Properties predicted by machine learning for materials that may not exist.

[ML-r2SCAN and r2SCAN+rVV10] AgBr₃Hg [Cmc2₁, no. 36]: highest polar longitudinal optical phonon frequency = 196 1/cm
[ML-r2SCAN] Hg₂S₇Sb₂ [Fd3̄m, no. 227]: highest polar longitudinal optical phonon frequency = 338 1/cm
[ML-r2SCAN] Na₂S₇Sn₂Tl₂Zn [Pmn2₁, no. 31]: highest polar longitudinal optical phonon frequency = 378 1/cm
[ML-r2SCAN] AgHfLaS₄ [Imma, no. 74]: highest polar longitudinal optical phonon frequency = 338 1/cm